ML-r2SCAN gives an A-type dysprosium(III) oxide(01-11) slab (from the bulk band edges) (remark: 4f levels left out) an IP of 5.9 eV.
ML-HSE06 gives the (112) surface of GdNbO4 in I41/a (from the bulk band edges) an IP of 8.4 eV.